These calculated values have been blurred a little, so none is exact

monoclinic HfO2, La_Hf-Sn_Hf pair | approximate HSE06 (remark: the host may rearrange around La_Hf(+2)) | binding energy (Fermi level at the host's own trapped hole's level): 0.27 eV
β-Si3N4 (space group P63/m), Hf occupying one Si site as a nearest neighbour of Al substituting for Si | approximate HSE06 (remark: some electrons of Al_Si–Hf_Si(-3) may be the host's own; some electrons of Hf_Si(-2) may be the host's own) | defect-pair binding energy for Al_Si(-1) + Hf_Si(-2) → Al_Si–Hf_Si(-3): -1 eV
4H-SiC, B_C-O_i pair | approximate HSE06 | binding energy (positive if they attract) (B_C(0) + O_i(+1) → B_C–O_i(+1)): 3.47 eV